ML estimates for possibly hypothetical materials (not calculations)

Task: estimate the ML-r²SCAN result for Ca2Cr7Ga6Fe7Ir43 (P1).
Answer: spin polarisation of current 3 %

Task: estimate the ML-r²SCAN result for Ba3La4FeCu2Sn (Imm2).
Answer: spin polarisation of current 4 %

Task: estimate the ML-r²SCAN result for Cr2Ge5Ir (Amm2).
Answer: spin polarisation of current -1 %

Q: What does ML-r²SCAN give for Cs2ZnCu4Ag5F18 (Pmm2)?
A: The spin polarisation of current is -95 %.

Q: What does ML-r²SCAN give for Ti5FeTe6 (Immm)?
A: The spin polarisation of current is -11 %.

Task: estimate the ML-r2SCAN+U result for Cr2BiAsRh2O12 (I-4m2).
Answer: spin polarisation of current 71 %

Task: estimate the ML-r²SCAN result for KCuCrSe2S (P21/m).
Answer: spin polarisation of current 5 %

Q: What does ML-r²SCAN give for CoNi8Ru2 (C2/m)?
A: The spin polarisation of current is 23 %.

Q: What does ML-r2SCAN+rVV10 give for Mn3Sn8Te13Se3 (I-42m)?
A: The spin polarisation of current is 6 %.

Task: estimate the ML-r²SCAN result for Mg4NiPd5 (R-3m).
Answer: spin polarisation of current 36 %

Q: What does ML-r²SCAN give for MnFe6PtRh (C2/m)?
A: The spin polarisation of current is 66 %.

Task: estimate the ML-r²SCAN result for In3Sn5Mo6Se13 (P-3m1).
Answer: spin polarisation of current -3 %

Q: What does ML-r²SCAN give for Ti5MnBi2 (I4/mcm)?
A: The spin polarisation of current is 11 %.

Q: What does ML-r²SCAN give for MnNbCo3Ni4Mo3 (Amm2)?
A: The spin polarisation of current is 1 %.

Task: estimate the ML-r²SCAN result for Sc12Ni6In (Im-3).
Answer: spin polarisation of current -3 %

Q: What does ML-r²SCAN give for Sr3FeB7 (Cmcm)?
A: The spin polarisation of current is 0 %.

Task: estimate the ML-r²SCAN result for GaCo2Sn32Ir14Pd7 (P3m1).
Answer: spin polarisation of current 12 %

Q: What does ML-r²SCAN give for Na2Ni4GaGe3 (P-4m2)?
A: The spin polarisation of current is 20 %.

Q: What does ML-r²SCAN give for Y8Mg2Bi2Pd10Ru (C2/m)?
A: The spin polarisation of current is 2 %.

Q: What does ML-r²SCAN give for HfZrCu10 (Pmmm)?
A: The spin polarisation of current is -6 %.

Task: estimate the ML-r²SCAN result for ZnFe6Al6 (P-3m1).
Answer: spin polarisation of current 52 %

Task: estimate the ML-r2SCAN+U result for ScNiO3 (Pnma).
Answer: spin polarisation of current 100 %

Task: estimate the ML-r²SCAN result for ScCr3C2 (Amm2).
Answer: spin polarisation of current 1 %

Task: estimate the ML-r²SCAN result for Hf2Zn4RhRu4 (Fmmm).
Answer: spin polarisation of current 7 %